Estimated by a model fitted to DFT

According to estimated HSE06, Se on Si's site next to interstitial Fe in diamond cubic Si in Fd-3m (remark: shallow levels aren't counted) has a transition level above valence band (+2/+1) of 0.47 eV. According to ML-HSE06, the Sb_Mo–Sr_Mo complex in 2H-MoS2 in P63/mmc, no. 194 has a binding energy (positive if they attract) (Fermi level at mid-gap) of -0.15 eV. According to ML-predicted HSE06, the La_Ga–Re_Zn complex in InGaZnO4 in P2/m, no. 10 (modeled as an ordered alloy) has a binding energy (positive if they attract) (La_Ga(0) + Re_Zn(+3) → La_Ga–Re_Zn(+3)) of 0.12 eV. According to ML-estimated r2SCAN, Fe interstitial migration in ZrO2 in P42/nmc, no. 137 (tetragonal, q = 0) has a migration barrier of 1.36 eV. At the ML-estimated HSE06 level, the S_O–Li_i complex in Si2N2O in Cmc21, no. 36 shows a binding energy (positive if they attract) (S_O(0) + Li_i(-1) → S_O–Li_i(-1)) of 0.85 eV. According to surrogate r2SCAN, Pd interstitial migration in Ga2O3 in C2/m, no. 12 (β-phase, q = +4) has a migration barrier of 1.36 eV. At the ML-HSE06 level, C on Si's site next to Ca on Si's site in alpha-quartz SiO2 in P3221 shows a binding energy (positive if they attract) (Fermi level at mid-gap) of 1.13 eV. At the ML-HSE06 level, the C_O–Sn_Hf complex in HfO2 in Pca21, no. 29 (remark: shallow levels aren't counted) shows a transition level above valence band (-2/-4) of 5.3 eV. According to ML-predicted HSE06, S on C's site next to interstitial Cr in 3C-SiC in F-43m has a binding energy (positive if they attract) (S_C(+2) + Cr_i(+1) → S_C–Cr_i(+3)) of -1.14 eV. According to estimated HSE06, the Sb_Si–Co_i complex in hafnon (HfSiO4) has a binding energy (positive if they attract) (Sb_Si(-1) + Co_i(-1) → Sb_Si–Co_i(-2)) of 0.84 eV. According to surrogate HSE06, Hf on B's site next to P on B's site in h-BN in P63/mmc has a binding energy (positive if they attract) (Fermi level at mid-gap) of 0.39 eV. According to ML-estimated HSE06, the Se_O–Te_O complex in wurtzite ZnO in P63mc, no. 186 (remark: shallow levels aren't counted) has a transition level above valence band (+2/+1) of 0.57 eV. According to ML-predicted HSE06, the P_W–Li_i complex in 2H-WS2 in P63/mmc, no. 194 has a binding energy (positive if they attract) (between neutral defects) of 2.03 eV. At the ML-estimated r2SCAN level, Zr interstitial migration in ZnS in F-43m, no. 216 (zinc-blende, q = 0) shows a migration barrier of 1.29 eV. At the ML-HSE06 level, In on Sn's site next to interstitial Cr in rutile SnO2 in P42/mnm shows a binding energy (positive if they attract) (between neutral defects) of 2.96 eV. At the surrogate HSE06 level, the Ge_Mg–Sn_Mg complex in rock-salt MgO shows a binding energy (positive if they attract) (Fermi level at the valence band's top) of -1.66 eV. According to ML-predicted HSE06, the N_C–F_i complex in C in Fd-3m, no. 227 has a binding energy (positive if they attract) (N_C(+1) + F_i(-1) → N_C–F_i(0)) of 2.24 eV. At the estimated HSE06 level, the Be_Al–C_Al complex in corundum (Al2O3) shows a binding energy (positive if they attract) (Be_Al(0) + C_Al(+1) → Be_Al–C_Al(+1)) of 1.12 eV. According to estimated HSE06, the V_O–F_i complex in bixbyite In2O3 in Ia-3, no. 206 has a binding energy (positive if they attract) (between neutral defects) of 3.04 eV. At the ML-predicted r2SCAN level, Ta interstitial migration in SnO in P4/nmm, no. 129 (tetragonal, q = +5) shows a migration barrier of 1.48 eV. According to estimated HSE06, S interstitial migration in CdTe in F-43m, no. 216 (zinc-blende, q = +2) has a migration barrier of 0.77 eV. At the ML-HSE06 level, Ge on Hf's site next to a vacancy of O in HfZrO4 in Pc (an ordered alloy) shows a binding energy (positive if they attract) (between neutral defects) of 1.64 eV. At the ML-predicted HSE06 level, the B_Al–Li_i complex in w-AlN shows a binding energy (positive if they attract) (B_Al(+1) + Li_i(+1) → B_Al–Li_i(+2)) of 0.01 eV. According to ML-predicted r2SCAN, migration of the Y_Zr–V_Zr pair in ZrN in Fm-3m, no. 225 (rock-salt) has a migration barrier of 3.87 eV.